Machine-learning estimates, not calculations

Compound	Space group	Case	Functional	Remark	Result
alpha-Al2O3	-	Li_Al-Na_i complex	ML-HSE06	-	defect-pair binding energy for Li_Al(-2) + Na_i(+1) → Li_Al–Na_i(-1) 1.48 eV
AlAs	F-43m	+2 state of Ru on interstitial sites, zinc-blende	surrogate r2SCAN	-	migration barrier 1.38 eV
monoclinic HfO2	P21/c	Cd on Hf's site next to W on Hf's site	ML-predicted HSE06	-	binding energy (positive if they attract) (Fermi level at the conduction band's bottom) -0.62 eV
bulk 2H-WSe2	-	Sn_W-Ta_W pair	ML-predicted HSE06	-	binding energy (positive if they attract) (Sn_W(0) + Ta_W(-1) → Sn_W–Ta_W(-1)) -0.09 eV
B1 MgO	-	Be_Mg-Ga_O pair	ML-HSE06	-	pair binding energy (Be_Mg(0) + Ga_O(+1) → Be_Mg–Ga_O(+1)) 2.08 eV
zinc-blende InP	-	As_In-W_In pair	ML-HSE06	shallow levels aren't counted	+1/0 ionization level above the VBM 1.28 eV
alpha-quartz SiO2	-	Zn_Si-Na_i pair	ML-HSE06	-	binding energy of the pair in charge state +1 0.67 eV
HfZrO4	Pc	nearest-neighbor pair of substitutional Mg on the Zr sublattice and an Ag atom occupying a Hf site, an ordered alloy	ML-estimated HSE06	-	fixed-charge binding energy for Ag_Hf(-1) + Mg_Zr(0) → Ag_Hf–Mg_Zr(-1) 1.24 eV
zinc-blende BAs	-	Ca(i) [+2]	ML-r2SCAN	-	diffusion barrier 1.82 eV
Y2O3	Ia-3	vanadium migration by the interstitial mechanism, bixbyite, charge +3	ML-predicted r2SCAN meta-GGA	-	migration barrier 2 eV
4H-SiC	-	Zn on Si's site next to interstitial N	ML-predicted HSE06	shallow levels aren't counted	position of the 0/-1 level above the VBM 1.3 eV
zinc-blende ZnS	-	Si on Zn's site next to interstitial Be	ML-estimated HSE06	-	neutral complex dissociation energy 0.83 eV